monoclinic Na₂MgGa₂PtO₁₄ (111̄) (P2₁/c) by ML-r2SCAN meta-GGA -> E_vac − E_VBM 5.53 eV
In₀.₉₃₇₅Al₀.₀₆₂₅As/In₀.₄₃₇₅Al₀.₅₆₂₅As, strained to ZnTe (001) by ML-HSE06 + SOC (remark: this method failed a lab check) -> CBO (In₀.₄₃₇₅Al₀.₅₆₂₅As relative to In₀.₉₃₇₅Al₀.₀₆₂₅As) 0.64 eV
cubic molybdenum iron nickel nitride (Mo₃FeNi₂N) (Fd3̄m) by ML-r2SCAN meta-GGA -> modulus of rigidity 126 GPa
trigonal manganese nickel germanide (MnNi₃Ge₂) (P3̄m1), (011̄1) surface by ML-r2SCAN meta-GGA -> vacuum work function 4.46 eV
non-crystalline Ga₁₁Se₈₉ by an ML model of a learned potential -> mass density (ρ) 4.20 g cm⁻³
SnLa2Mn6 (P6/mmm) by ML-r2SCAN meta-GGA -> predicted bandgap 0.00 eV
crystalline NbCrN₂ gate on a-HfSiO₄, with 2 O/nm² at the interface by ML-r2SCAN meta-GGA (remark: a learned potential made the glass; this method failed a lab check) -> eWF 4.80 eV
In4B (P4/mmm) by ML-r2SCAN meta-GGA -> B_0 48.9 GPa
cubic Ge₃B₂N₆ (I23), N self-interstitial (Nᵢ) by ML-r²SCAN with HSE06 band edges (remark: further charges may be stable) -> (+/0) CTL above the VBM 1.33 eV
orthorhombic K₂PtS₂ (001)/tetragonal SnO₂ (110) interface, fit 3 by ML-r²SCAN+rVV10 (remark: this method failed a lab check) -> work of interfacial separation 0.70 J m⁻²
Si (111)–CoAl interface by ML-r2SCAN meta-GGA -> interface energy 0.71 J m⁻²
Pmn21 AgCd2GaS4(010) on Pn-3m Cu2O(111) by ML-r²SCAN+rVV10 (remark: this method failed a lab check) -> work of interfacial separation 1.04 J m⁻²
Sr5Fe2Hg2F23 (P-1) by ML-r2SCAN meta-GGA -> E_f -2.96 eV/atom
orthorhombic Ag₂MgGeS₄ (Pna2₁) by ML-r²SCAN+rVV10 -> B_0 59 GPa
trigonal ordered Hf₃Sc₀.₆Al₀.₄N₂ (101̄0) (P3̄) by ML-r2SCAN meta-GGA -> vacuum work function 3.40 eV
SiGe₃ channel with an a-La₂Lu₂O₇ dielectric by ML-r²SCAN with hybrid band edges (remark: a learned potential made the glass; this method failed a lab check) -> conduction band offset (La₂Lu₂O₇ relative to SiGe₃) 2.61 eV